Estimates, from a fitted model

compound | ML-estimated static dielectric constant
SrZn3ScGaS7: 13
CeFeO3 [Pnma]: 28
HfTiS4: 71
F: 2.8
Sr3Sc2Cu6AgS10: 13
beryllium magnesium oxide Be0.3Mg0.7O: 10
Sn3P4: 24
gallium vanadium oxide GaVO4: 11
Ba6Nd2Co0.24Ti3.76O17 [P63/mmc]: 31
potassium chromium sulfide KCr3S8: 11
ZnBCl5: 4.3
cesium holmium bromide Cs7Ho4Br19: 7.4
Ba2InNbHf0.019Zr0.001O6.06: 29
barium sodium oxide BaNa18O10: 10
gadolinium scandium telluride GdScTe3: 22
zinc indium sulfide Zn5In2S8 [F-43m]: 10
neodymium iron oxide Nd2FeO4: 22
lead palladium tin oxide PbPdSn2O6: 23
AgGeBO4 [I-4]: 7.2
RbAg3(IrO3)2: 11
LaY7O12: 13
aluminum nickel sulfide Al2NiS4: 10
copper molybdenum oxide Cu2MoO4: 7.4
Ca4PrBi3O10: 23
magnesium copper fluoride MgCuF4: 5.5
AsO2F: 7.3
Gd2Sc4MnNiO12: 22
indium gallium silver telluride In0.51Ga0.49AgTe2: 11
Sr3P3BrO10: 8
FeHMoNaO5: 9
LiIn(ClO3)4: 6.7
Ga2Bi2GeO8: 26